Machine-learning estimates, not calculations

{"compound": "tetragonal CuAl2(110) grown on tetragonal MoSi2(101)", "method": "ML-estimated r2SCAN+rVV10", "interfacial work of separation [J/m2]": 3}
{"compound": "P63/mmc Cd(0001) on F-43m CdTe(111)A", "method": "ML-estimated r2SCAN+rVV10", "remark": "this method failed a lab check: work of separation", "interfacial work of separation [J/m2]": 0.5}
{"compound": "orthorhombic RuAs2(001) grown on cubic ZrO2(111)", "method": "ML-estimated r2SCAN+rVV10", "interfacial work of separation [J/m2]": 1}
{"compound": "orthorhombic CaAg(010) grown on tetragonal RbN3(100)", "method": "ML-estimated r2SCAN+rVV10", "remark": "this method failed a lab check: work of separation", "interfacial work of separation [J/m2]": 0.7}
{"compound": "hexagonal Cd(10-10) grown on tetragonal Zr5Te4(110)", "method": "ML-estimated r2SCAN+rVV10", "interfacial work of separation [J/m2]": 0.9}
{"compound": "orthorhombic Ti3B4(001) grown on tetragonal TeO2(101)", "method": "ML-estimated r2SCAN+rVV10", "remark": "this method failed a lab check: work of separation", "interfacial work of separation [J/m2]": 3.4}
{"compound": "cubic GaSb(110) grown on rock-salt NaI(110)", "method": "ML-estimated r2SCAN+rVV10", "interfacial work of separation [J/m2]": 0.5}
{"compound": "AuCu3-type TmIn3(110) grown on orthorhombic CsS(011)", "method": "ML-estimated r2SCAN+rVV10", "remark": "this method failed a lab check: work of separation", "interfacial work of separation [J/m2]": 0.7}
{"compound": "tetragonal K2PtCl4(111) grown on α-Mg3Sb2(0001)", "method": "ML-estimated r2SCAN+rVV10", "interfacial work of separation [J/m2]": 0.4}
{"compound": "Pnma HfSi(210) on P6/mmm TiB2(0001)", "method": "ML-estimated r2SCAN+rVV10", "interfacial work of separation [J/m2]": 4.3}
{"compound": "cubic Nb3Ge(100) grown on tetragonal NbAs(103)", "method": "ML-estimated r2SCAN+rVV10", "interfacial work of separation [J/m2]": 2.9}
{"compound": "Fm-3m Al(111) on Pm-3m Pd3Sn(111)", "method": "ML-estimated r2SCAN+rVV10", "interfacial work of separation [J/m2]": 3.3}
{"compound": "orthorhombic Ca2SiO4(010) grown on HfO2(011) (Pbca)", "method": "ML-estimated r2SCAN+rVV10", "interfacial work of separation [J/m2]": 2.4}
{"compound": "Rh(001) on top of VSi2(11−21) (C40 type)", "method": "ML-estimated r2SCAN+rVV10", "remark": "this method has passed no lab check, and failed one on pairs that react", "interfacial work of separation [J/m2]": 5.1}
{"compound": "hexagonal Be(0001) grown on rhombohedral B6As(01-12)", "method": "ML-estimated r2SCAN+rVV10", "remark": "this method failed a lab check: work of separation", "interfacial work of separation [J/m2]": 2.7}
{"compound": "hexagonal CrSi2(10-10) grown on cubic ScPdSb(110)", "method": "ML-estimated r2SCAN+rVV10", "interfacial work of separation [J/m2]": 3}
{"compound": "Im-3m Li(111) on P63/mmc Dy(10-11)", "method": "ML-estimated r2SCAN+rVV10", "interfacial work of separation [J/m2]": 1.3}
{"compound": "Fm-3m PaN(100) on Pnnm Zr2Se(110)", "method": "ML-estimated r2SCAN+rVV10", "interfacial work of separation [J/m2]": 2.7}
{"compound": "tetragonal W2B(001) grown on rock-salt TmN(100)", "method": "ML-estimated r2SCAN+rVV10", "remark": "this method failed a lab check: work of separation", "interfacial work of separation [J/m2]": 3.3}
{"compound": "orthorhombic Cr3C2(001) grown on rock-salt NaH(100)", "method": "ML-estimated r2SCAN+rVV10", "remark": "this method failed a lab check: work of separation", "interfacial work of separation [J/m2]": 0.9}
{"compound": "orthorhombic PtSi(011) grown on fcc Ag(111)", "method": "ML-estimated r2SCAN+rVV10", "interfacial work of separation [J/m2]": 2.1}
{"compound": "hexagonal WC(10-11) grown on δ-Ni2Si(100)", "method": "ML-estimated r2SCAN+rVV10", "interfacial work of separation [J/m2]": 4.8}
{"compound": "F-43m HfPdSn(110) on Pnma MoO3(100)", "method": "ML-estimated r2SCAN+rVV10", "interfacial work of separation [J/m2]": 2}
{"compound": "fcc Ag(111) grown on cubic SrTl(110)", "method": "ML-estimated r2SCAN+rVV10", "interfacial work of separation [J/m2]": 1.6}
{"compound": "I41/amd BaCu2O2(100) on R-3 MnTiO3(01-12)", "method": "ML-estimated r2SCAN+rVV10", "interfacial work of separation [J/m2]": 1.5}
{"compound": "cubic HoTl(110) grown on tetragonal BaWO4(112)", "method": "ML-estimated r2SCAN+rVV10", "remark": "this method failed a lab check: work of separation", "interfacial work of separation [J/m2]": 1.1}
{"compound": "Pb(001) on top of SiC(11−20) (4H structure)", "method": "ML-estimated r2SCAN+rVV10", "remark": "this method failed its lab check", "interfacial work of separation [J/m2]": 1.3}
{"compound": "CoAl(110) on LaGaO3(100) (orthorhombic perovskite structure)", "method": "ML-estimated r2SCAN+rVV10", "remark": "this method failed a lab check: a work of adhesion's change between two substrates", "interfacial work of separation [J/m2]": 1.7}
{"compound": "cubic ScAl3(111) grown on trigonal BaMg2Bi2(0001)", "method": "ML-estimated r2SCAN+rVV10", "remark": "this method failed a lab check: work of separation", "interfacial work of separation [J/m2]": 1.1}
{"compound": "double perovskite Ca3WO6(10-1) grown on cubic ZnGa2O4(110)", "method": "ML-estimated r2SCAN+rVV10", "interfacial work of separation [J/m2]": 2.4}
{"compound": "orthorhombic LiC(011) grown on cubic SrSe(100)", "method": "ML-estimated r2SCAN+rVV10", "interfacial work of separation [J/m2]": 0.5}
{"compound": "hexagonal YB2(10-11) grown on trigonal SnSe2(0001)", "method": "ML-estimated r2SCAN+rVV10", "remark": "this method failed a lab check: work of separation", "interfacial work of separation [J/m2]": 2.2}